Estimates for ideal, clean interfaces

* P-43m Cu3VS4(110) on Ia-3 Ho2O3(110): ML-predicted r²SCAN+rVV10 ideal work of separation (W_sep) 1.01 J/m²
* orthorhombic V2B3(010)/CsCl-type LiTl(100): ML-predicted r²SCAN+rVV10 ideal work of separation (W_sep) 2.34 J/m²
* orthorhombic Pd3B(010)/tetragonal Ti3Ge(101): ML-predicted r²SCAN+rVV10 ideal work of separation (W_sep) 3.94 J/m²
* monoclinic HfTe3(001)/orthorhombic Ba2PdF6(100): ML-predicted r²SCAN+rVV10 (remark: this method failed a lab check: work of separation) ideal work of separation (W_sep) 0.15 J/m²
* Pbam Ti9Se2(100) on Pm-3m TbZn(100): ML-predicted r²SCAN+rVV10 ideal work of separation (W_sep) 3.17 J/m²
* orthorhombic Cu2SnTe3(010)/CrB-type NiB(010): ML-predicted r²SCAN+rVV10 ideal work of separation (W_sep) 1.16 J/m²
* tetragonal FeNi(001)/tetragonal TiAl3(001): ML-predicted r²SCAN+rVV10 ideal work of separation (W_sep) 3.55 J/m²
* V(110) in contact with B-terminated Ta2B(001) (CuAl2 structure): ML-predicted r²SCAN+rVV10 (remark: this method has passed no lab check, and failed one on pairs that react) separation work 5.55 J/m²
* Ba(110) in contact with Mo2C(101) (ζ-Fe2N structure): ML-predicted r²SCAN+rVV10 (remark: this method has passed no lab check, and failed one on pairs that react) separation work 2.14 J/m²
* Fd-3m YRh2(111) on Pmc21 AlGaN2(010) [wurtzite (10-10)]: ML-predicted r²SCAN+rVV10 (remark: this method failed a lab check: work of separation) ideal work of separation (W_sep) 2.54 J/m²
* cubic SrPd2(110)/L10 NbIr(110): ML-predicted r²SCAN+rVV10 ideal work of separation (W_sep) 3.26 J/m²
* cubic Cu3NbS4(110)/cubic ZnSe(110): ML-predicted r²SCAN+rVV10 ideal work of separation (W_sep) 0.71 J/m²
* Tl(0001) in contact with Ga-terminated Ti2GaC(0001) (211 MAX structure): ML-predicted r²SCAN+rVV10 (remark: this method has passed no lab check, and failed one on pairs that react) separation work 1.15 J/m²
* orthorhombic SrRuO3(100)/Heusler Co2FeSi(110): ML-predicted r²SCAN+rVV10 ideal work of separation (W_sep) 3.45 J/m²
* P63mc BeO(10-10) on Pna21 CdP2(100): ML-predicted r²SCAN+rVV10 ideal work of separation (W_sep) 0.46 J/m²
* I4/mcm Ta2Si(211) on Fm-3m CaF2(111): ML-predicted r²SCAN+rVV10 (remark: this method failed a lab check: work of separation) ideal work of separation (W_sep) 0.71 J/m²
* cubic RuS2(100)/orthorhombic AgCuS(010): ML-predicted r²SCAN+rVV10 ideal work of separation (W_sep) 1.17 J/m²
* cubic Laves phase PrPt2(111)/cubic LaSn3(110): ML-predicted r²SCAN+rVV10 ideal work of separation (W_sep) 2.58 J/m²
* cubic Pd3Sn(111)/rhombohedral InF3(01-12): ML-predicted r²SCAN+rVV10 (remark: this method failed a lab check: work of separation) ideal work of separation (W_sep) 0.71 J/m²
* cubic BeSe(110)/α-GaGeTe(0001): ML-predicted r²SCAN+rVV10 ideal work of separation (W_sep) 0.23 J/m²
* rock-salt TmN(100)/cubic InAs(110): ML-predicted r²SCAN+rVV10 ideal work of separation (W_sep) 0.58 J/m²
* Fm-3m K2Se(110) on R-3m AgScO2(0001): ML-predicted r²SCAN+rVV10 ideal work of separation (W_sep) 1.4 J/m²
* Pnma SrCO3(001) on I41/amd TiO2(101): ML-predicted r²SCAN+rVV10 ideal work of separation (W_sep) 0.76 J/m²
* cubic RuAl(111)/hexagonal Ho(10-10): ML-predicted r²SCAN+rVV10 ideal work of separation (W_sep) 4.38 J/m²